Surrogate-model predictions

P3₁12 V₆C₅(0001)/P3̄m1 calcium iodide (0001) interface by ML-r2SCAN+rVV10 (remark: this method failed a lab check: work of separation) => ideal work of separation 0.26 J m-2
Pm3̄m trinickel silicide (100)/P6₃/m Nb₃S₄(101̄0) interface by ML-r2SCAN+rVV10 => ideal work of separation 2.4 J m-2
Ag(001) on YTaO4(010) (M′-fergusonite structure) by ML-r2SCAN+rVV10 (remark: this method failed a lab check: a work of adhesion's change between two substrates) => ideal work of separation 0.63 J m-2
P3̄m1 platinum diselenide (0001)/Cmc2₁ potassium triselenide (110) interface by ML-r2SCAN+rVV10 (remark: this method failed a lab check: work of separation) => ideal work of separation 0.33 J m-2
P6/mmm HfB2(10-11) on R-3m Sb(0001) by ML-r2SCAN+rVV10 => ideal work of separation 1.18 J m-2
P63/mmc Os(0001) on Im-3m Ta(110) by ML-r2SCAN+rVV10 => ideal work of separation 6.09 J m-2
P4/nmm bismuth oxybromide (001)/F4̄3m zinc sulfide (110) interface by ML-r2SCAN+rVV10 => ideal work of separation 0.19 J m-2
La(001) on NiGe(111) (MnP structure) by ML-r2SCAN+rVV10 (remark: this method has passed no lab check, and failed one on pairs that react) => ideal work of separation 2.73 J m-2
scandium(0001) bonded to Sr-terminated strontium hafnate (010) by ML-r2SCAN+rVV10 (remark: this method failed a lab check: a work of adhesion's change between two substrates) => ideal work of separation 1.44 J m-2
Pm-3m CsPbBr3(110) on P-4m2 InGaAs2(112) [zincblende (110)] by ML-r2SCAN+rVV10 => ideal work of separation 0.46 J m-2
P6₃mc zinc oxide (101̄0)/R3̄m SrZrN₂(101̄4) interface by ML-r2SCAN+rVV10 => ideal work of separation 1.41 J m-2
P4₂/mnm ruthenium dioxide (100)/Im3̄m tungsten(100) interface by ML-r2SCAN+rVV10 => ideal work of separation 4.83 J m-2
I4/mcm pentamolybdenum trisilicide (110)/Pmmn ruthenium diboride (001) interface by ML-r2SCAN+rVV10 => ideal work of separation 4.65 J m-2
I4/m Nb4N5(100) on Pm-3m MgAg(100) by ML-r2SCAN+rVV10 => ideal work of separation 2.19 J m-2
Fdd2 Y₃Ge₅(010)/Im3̄m lithium(110) interface by ML-r2SCAN+rVV10 => ideal work of separation 1.52 J m-2
Fm3̄m copper(110)/I4₁/amd tin(101) interface by ML-r2SCAN+rVV10 => ideal work of separation 2.22 J m-2